Machine-learning estimates, not calculations

According to ML-predicted r2SCAN+rVV10, Fd-3m YRh2(110) on Ima2 Ca2Ga2O5(010) (remark: this method failed a lab check: work of separation) has a work of separation W_sep of 2.58 J m⁻². According to ML-predicted r2SCAN+rVV10, NbTe2(20-1) with a CaAg(001) overlayer has a work of separation W_sep of 1.34 J m⁻². According to ML-predicted r2SCAN+rVV10, NaF(100) with a RbIO3(11-20) overlayer has a work of separation W_sep of 0.34 J m⁻². According to ML-predicted r2SCAN+rVV10, the Rh(111)–TaN-terminated ε-TaN-type TaN(11−21) interface (remark: this method has passed no lab check, and failed one on pairs that react) has a work of separation W_sep of 4.08 J m⁻². According to ML-predicted r2SCAN+rVV10, Mo3Ge(100) with a Rh(110) overlayer has a work of separation W_sep of 5.64 J m⁻². According to ML-predicted r2SCAN+rVV10, K2Pt(111) with a ZrRu(111) overlayer (remark: this method failed a lab check: work of separation) has a work of separation W_sep of 1.86 J m⁻². At the ML-predicted r2SCAN+rVV10 level, the TiN(001)–MoB(110) interface (remark: this method has passed no lab check, and failed one on pairs that react) shows a work of separation W_sep of 1.9 J m⁻². According to ML-predicted r2SCAN+rVV10, RhF3(10-14) with a NbP(001) overlayer (remark: this method failed a lab check: work of separation) has a work of separation W_sep of 4.1 J m⁻². At the ML-predicted r2SCAN+rVV10 level, AgCuS(010) with a TiSi2(010) [Cmcm] overlayer (remark: this method failed a lab check: work of separation) shows a work of separation W_sep of 2.03 J m⁻². According to ML-predicted r2SCAN+rVV10, AgI(100) with a ThTe(110) overlayer (remark: this method failed a lab check: work of separation) has a work of separation W_sep of 0.85 J m⁻². At the ML-predicted r2SCAN+rVV10 level, YCo5(10-10) with an Ag(111) overlayer shows a work of separation W_sep of 2.63 J m⁻². According to ML-predicted r2SCAN+rVV10, LiTa3O8(110) with a RbTmO2(10-14) overlayer has a work of separation W_sep of 0.68 J m⁻². According to ML-predicted r2SCAN+rVV10, BiI3(0001) with a Sn(101) overlayer (remark: this method failed a lab check: work of separation) has a work of separation W_sep of 0.3 J m⁻². At the ML-predicted r2SCAN+rVV10 level, TlInS2(0001) with a Pd(110) overlayer (remark: this method failed a lab check: work of separation) shows a work of separation W_sep of 1.36 J m⁻². According to ML-predicted r2SCAN+rVV10, CuTe(001) with a Hf2Si(001) overlayer has a work of separation W_sep of 2.41 J m⁻². According to ML-predicted r2SCAN+rVV10, Pm-3m TmAu(111) on R-3 CaSnO3(0001) (remark: this method failed a lab check: work of separation) has a work of separation W_sep of 1.72 J m⁻².